Machine-learning estimates, not calculations

According to ML-r²SCAN+rVV10, I4/mmm NbPd3(101) on Fd-3m Pd13Te3(111) has a W_sep of 4.8 J m-2.
At the ML-r²SCAN+rVV10 level, the hafnium oxide (100) (polar orthorhombic hafnia type)/osmium(0001) interface (remark: this method failed a lab check: a work of adhesion's change between two substrates) shows a W_sep of 1.7 J m-2.
According to ML-r²SCAN+rVV10, P6/mmm LaGa2(10-11) on I-42d CdSnAs2(110) (remark: this method failed a lab check: work of separation) has a W_sep of 1.4 J m-2.
According to ML-r²SCAN+rVV10, Cr₅B₃(001) on barium selenide (100) (remark: this method failed a lab check: work of separation) has a W_sep of 1.6 J m-2.
At the ML-r²SCAN+rVV10 level, P63/mmc Mg(0001) on Pmn21 Cu2CdSiSe4(010) (remark: this method failed a lab check: work of separation) shows a W_sep of 0.6 J m-2.
According to ML-r²SCAN+rVV10, LuPd(111) on Ni₃Ge(100) has a W_sep of 3.9 J m-2.
According to ML-r²SCAN+rVV10, chromium sulfide bromide (001) on SrMg₂Bi₂(101̄1) has a W_sep of 0.2 J m-2.
According to ML-r²SCAN+rVV10, Pm-3m YPd3(100) on I4/mmm In(001) has a W_sep of 3 J m-2.
According to ML-r²SCAN+rVV10, Immm Li2PdO2(001) on P4/mmm K2PtCl4(201) has a W_sep of 0.3 J m-2.
At the ML-r²SCAN+rVV10 level, Cmcm ScGe(010) on P63/mmc Tl(0001) shows a W_sep of 1.2 J m-2.
At the ML-r²SCAN+rVV10 level, zirconium monosulfide (001) on lanthanum borate (101) (remark: this method failed a lab check: work of separation) shows a W_sep of 0.6 J m-2.
At the ML-r²SCAN+rVV10 level, the silicon carbide (101̄0) (4H type)/sodium(110) interface (remark: this method failed its lab check) shows a W_sep of 1.6 J m-2.
At the ML-r²SCAN+rVV10 level, niobium-tin(100) on AlGaAs₂(100) [zincblende (110)] (remark: this method failed a lab check: work of separation) shows a W_sep of 2.2 J m-2.
At the ML-r²SCAN+rVV10 level, hexagonal zinc sulfide (101̄0) [4H polytype] on bismuth oxyselenide (101) shows a W_sep of 0.6 J m-2.
According to ML-r²SCAN+rVV10, actinium dihydride (110) on sodium sulfide (111) (remark: this method failed a lab check: work of separation) has a W_sep of 0.7 J m-2.
According to ML-r²SCAN+rVV10, hexagonal silicon nitride (101̄0) on sodium chloride (110) has a W_sep of 0.8 J m-2.
According to ML-r²SCAN+rVV10, P-3m1 Pd3P2S8(0001) on Cmcm CaSO4(100) has a W_sep of 0.1 J m-2.
At the ML-r²SCAN+rVV10 level, indium phosphide (111)B on RbHoSe₂(0001) shows a W_sep of 0.5 J m-2.
According to ML-r²SCAN+rVV10, Sb(0001) on PtSi(210) (MnP structure) (remark: this method has passed no lab check, and failed one on pairs that react) has a W_sep of 0.8 J m-2.
According to ML-r²SCAN+rVV10, the ruthenium diboride-type ruthenium diboride (110)/iron(110) interface (remark: this method has passed no lab check, and failed one on pairs that react) has a W_sep of 4.6 J m-2.
At the ML-r²SCAN+rVV10 level, dinickel silicide (101) on lead(111) shows a W_sep of 2.1 J m-2.
According to ML-r²SCAN+rVV10, Gd₃NbO₇(010) on Sr₄As₂O(001) has a W_sep of 1 J m-2.
At the ML-r²SCAN+rVV10 level, P3112 V6C5(0001) on Pm-3m ZrRu(111) shows a W_sep of 4.4 J m-2.
According to ML-r²SCAN+rVV10, P-62m TaN(10-10) on Fd-3m LuIr2(110) has a W_sep of 4.1 J m-2.